Machine-learning estimates for possibly hypothetical materials:

Li3Ti5Cr3Ag9 [Pmma] by ML-DFT (r2SCAN) -> atomisation energy per atom 3.28 eV per atom
Ba2SrCu3Ag3Ge3S12 [Fmm2] by ML-r2SCAN+rVV10 -> atomisation energy per atom 4.13 eV per atom
Lu3Cu4Si4 [Immm] by ML-DFT (r2SCAN) -> atomisation energy per atom 4.96 eV per atom
Ba8Cr2Ag [C2/m] by ML-DFT (r2SCAN) -> atomisation energy per atom 2.35 eV per atom
SrZnAu2 [R-3m] by ML-DFT (r2SCAN) -> atomisation energy per atom 3.13 eV per atom
YAgSc2Si [I4mm] by ML-DFT (r2SCAN) -> atomisation energy per atom 4.42 eV per atom
Sc3Sb2O2 [C2/m] by ML-DFT (r2SCAN) -> atomisation energy per atom 5.56 eV per atom
TlGeScBr6 [P-31c] by ML-r2SCAN+rVV10 -> atomisation energy per atom 3.41 eV per atom
SrScZn2In2 [P-3m1] by ML-DFT (r2SCAN) -> atomisation energy per atom 2.70 eV per atom
Cu2MgSnSe4 [I-42m] by ML-r2SCAN+rVV10 -> atomisation energy per atom 3.62 eV per atom
Li2Cr6Co3AgS18 [Fmm2] by ML-r2SCAN+rVV10 -> atomisation energy per atom 4.03 eV per atom
CsBr4Cl [I41/amd] by ML-r2SCAN+rVV10 -> atomisation energy per atom 2.10 eV per atom
Ba6Hf3Sc4Nb2Se8 [R3] by ML-r2SCAN+rVV10 -> atomisation energy per atom 5.04 eV per atom
SnAs2S4 [Cc] by ML-r2SCAN+rVV10 -> atomisation energy per atom 3.36 eV per atom
FeRh2OsAuCu3 [P21] by ML-DFT (r2SCAN) -> atomisation energy per atom 4.80 eV per atom
CdTaBO5 [Cc] by ML-DFT (r2SCAN) -> atomisation energy per atom 6.18 eV per atom
Er2ZnIn3 [R-3m] by ML-DFT (r2SCAN) -> atomisation energy per atom 3.31 eV per atom
OCaAu2Sn2 [P-3m1] by ML-DFT (r2SCAN) -> atomisation energy per atom 3.92 eV per atom
Zr4BiC2Te [P-6m2] by ML-DFT (r2SCAN) -> atomisation energy per atom 6.22 eV per atom
LiMg2V3B12 [P6/mmm] by ML-DFT (r2SCAN) -> atomisation energy per atom 5.66 eV per atom
TlPdBr4 [C2/c] by ML-r2SCAN+rVV10 -> atomisation energy per atom 2.63 eV per atom
Gd2Al5Ni2Pd [P4/mbm] by ML-DFT (r2SCAN) -> atomisation energy per atom 4.59 eV per atom
BaFeAl2 [Cmcm] by ML-DFT (r2SCAN) -> atomisation energy per atom 3.58 eV per atom
Ti2O2C3 [C2/m] by ML-r2SCAN+rVV10 -> atomisation energy per atom 6.92 eV per atom
Y5Mg3Cu4Ru2 [R-3m] by ML-DFT (r2SCAN) -> atomisation energy per atom 4.04 eV per atom
AcAl9Fe5Co26 [C2221] by ML-DFT (r2SCAN) -> atomisation energy per atom 4.67 eV per atom
Gd2Ti2Sn3GeO15 [Fd-3m] by ML-r2SCAN+rVV10 -> atomisation energy per atom 6.03 eV per atom
SrCaSn2Sb4 [P-3m1] by ML-DFT (r2SCAN) -> atomisation energy per atom 3.08 eV per atom
Mg5Zn2In6Si4Ni6 [P1] by ML-DFT (r2SCAN) -> atomisation energy per atom 3.37 eV per atom
Mg2CdTe3 [Fdd2] by ML-r2SCAN+rVV10 -> atomisation energy per atom 2.90 eV per atom
La3ThMg35Cu12Au16Se [Pm] by ML-DFT (r2SCAN) -> atomisation energy per atom 3.09 eV per atom
C8H6N6NiMg [C2/c] by ML-r2SCAN+rVV10 -> atomisation energy per atom 5.09 eV per atom